# Output of a DFT surrogate for real and hypothetical materials (not first-principles results)

| formula | symmetry | system | theory | remark | result |
|---|---|---|---|---|---|
| Mn<sub>6</sub>Cr<sub>5</sub>Ge<sub>3</sub>N<sub>4</sub> | Cmc2<sub>1</sub> | - | ML-r²SCAN | - | shear modulus μ 69 GPa |
| RaAu | Cmcm | (1 3 0) slab | ML-r²SCAN | - | work function φ 2.31 eV |
| film of Fe on ZnO(0001) | - | - | ML-r²SCAN with HSE06 band edges | this method failed a lab check | n-type Schottky barrier 0.11 eV |
| Zn2Sn2As3P | C2 | In on Zn's site | ML-r²SCAN+rVV10 with HSE06 band edges | further charges may be stable | ε(0/−) − E<sub>v</sub> 1.26 eV |
| TiGaSi | Cmcm | (021) surface | an ML model of the study of adsorption in HSE06 (starting from r²SCAN's structures) | - | ΔE<sub>ads</sub>(OH) at the HSE06 level -0.83 eV |
| Ta2Nb2In | C2/m | - | ML-r²SCAN | - | predicted E<sub>gap</sub> 0.00 eV |
| Ti<sub>2</sub>MoP<sub>2</sub> | P4/mbm | (3 1 0) slab | ML-r²SCAN+rVV10 | - | work function φ 4.18 eV |
| hexagonal GaS(0001) on top of tetragonal ScPO<sub>4</sub>(100) | - | - | ML-r²SCAN+rVV10 | this method failed a lab check | work of separation 0.28 J/m^2 |